ML-hybrid DFT (HSE06) predicts that SnTiO4 (P21212) has a refractive index n of 2.18.
ML-HSE06, on the structure from r2SCAN+U, of the electrons alone, at long wavelengths gives calcite-type TmBO3 a refractive index n of 1.76.
ML-r2SCAN, of the electrons alone, at long wavelengths gives KNa2NbO4 (Pna2_1, No. 33) a refractive index n of 1.614.
ML-DFT (r2SCAN) predicts that SrGaRhO4 (Pc) has a refractive index n of 2.24.
ML-r2SCAN, of the electrons alone, at long wavelengths predicts that ZrTi2Ga2Ag2O10 (P-1) has a refractive index n of 2.19.
ML-hybrid DFT (HSE06) gives Ba2Cu2CaO2Se2 (I4/mmm, No. 139) a refractive index n of 2.35.
ML-DFT (r2SCAN) predicts that CaBi6As3PO20 (P-1) has a refractive index n of 2.10.
ML-r2SCANh, of the electrons alone, at long wavelengths gives HgInSbTe (Pmn21) a refractive index n of 3.57.
ML-HSE06, of the electrons alone, at long wavelengths gives Ca2MgTeO6 (C2/m, No. 12) a refractive index n of 1.83.
ML-DFT (r2SCAN) gives Na4SnS4 (Pnma) a refractive index n of 1.93.
ML-r2SCAN+U and HSE06 gives Sr3Zr2PoO9 (C2/m, No. 12) a refractive index n of 2.09.
ML-HSE06, of the electrons alone, at long wavelengths gives Ge2Si (P4_32_12, No. 96) a refractive index n of 3.98.